Machine-learning estimates, not calculations

rutile TiO2 [P42/mnm], F on O's site next to interstitial Ni by ML-predicted HSE06 hybrid DFT -> pairing energy (neutral pair from neutral constituents, isolated defects minus complex) 0.11 eV
HfSiO4 [I41/amd], Fe on Si's site next to La on Hf's site by ML-predicted HSE06 hybrid DFT -> pairing energy ((Fe(Si)-La(Hf))[+] formed from Fe(Si)[2+] + La(Hf)[−], isolated defects minus complex) 0.92 eV
monoclinic ZrO2 [P21/c], Si on Zr's site next to interstitial Cu by ML-estimated HSE06 hybrid DFT -> pairing energy (neutral pair from neutral constituents, isolated defects minus complex) 1.36 eV
β-gallia, As-Li pair (As(Ga)–Li(i)) by ML-HSE06 hybrid DFT -> pairing energy ((As(Ga)-Li(i))[3+] formed from As(Ga)[2+] + Li(i)[+], isolated defects minus complex) -0.63 eV
α-quartz silicon dioxide [No. 154], N-Be pair (N(O)–Be(i)) by ML-HSE06 hybrid DFT -> pairing energy (E_F at midgap, isolated defects minus complex) 4.05 eV
zinc-blende CdTe [F-43m], Br on Te's site next to Sb on Cd's site by ML-estimated HSE06 hybrid DFT -> pairing energy ((Br(Te)-Sb(Cd))[0] formed from Br(Te)[+] + Sb(Cd)[+] + 2 e⁻, isolated defects minus complex) 0.19 eV
4H-silicon carbide [No. 186], Sb-Sc pair (Sb(Si)–Sc(Si)) by estimated HSE06 hybrid DFT -> pairing energy (neutral pair from neutral constituents, isolated defects minus complex) 3.01 eV
silicon, F-Ga pair (F(Si)–Ga(Si)) by ML-HSE06 hybrid DFT -> pairing energy ((F(Si)-Ga(Si))[0] formed from F(Si)[+] + Ga(Si)[−], isolated defects minus complex) 1.44 eV
hexagonal lanthanum(III) oxide, C-Li pair (C(La)–Li(La)) by ML-predicted HSE06 hybrid DFT -> pairing energy (neutral pair from neutral constituents, isolated defects minus complex) 4.18 eV
wurtzite AlN [P63mc], Br on N's site next to a vacancy of Al by surrogate HSE06 hybrid DFT -> pairing energy ((Br(N)-V(Al))[2−] formed from Br(N)[+] + V(Al)[3−], isolated defects minus complex) 3.95 eV
HZO [No. 7], Be-W pair (Be(Hf)–W(Hf)), compositionally ordered alloy by ML-predicted HSE06 hybrid DFT -> pairing energy (Fermi level at the host's own trapped hole's level, isolated defects minus complex) 0.29 eV
magnesia, Ge-Se pair (Ge(Mg)–Se(O)) by ML-HSE06 hybrid DFT -> pairing energy ((Ge(Mg)-Se(O))[0] formed from Ge(Mg)[0] + Se(O)[0], isolated defects minus complex) 0.71 eV
zinc-blende InP [F-43m], K on In's site next to Sr on In's site by surrogate HSE06 hybrid DFT -> pairing energy (neutral pair from neutral constituents, isolated defects minus complex) 0.5 eV
cubic BAs [F-43m], Zr on B's site next to a vacancy of B by estimated HSE06 hybrid DFT -> pairing energy (neutral pair from neutral constituents, isolated defects minus complex) 2.46 eV
monoclinic hafnium dioxide [No. 14], Li-Li pair (Li(Hf)–Li(i)) by ML-estimated HSE06 hybrid DFT -> pairing energy ((Li(Hf)-Li(i))[2−] formed from Li(Hf)[3−] + Li(i)[+], isolated defects minus complex) 1.87 eV
cubic diamond (carbon), H-C pair (H(C)–C(i)) by surrogate HSE06 hybrid DFT -> pairing energy ((H(C)-C(i))[2−] formed from H(C)[−] + C(i)[−], isolated defects minus complex) 4.5 eV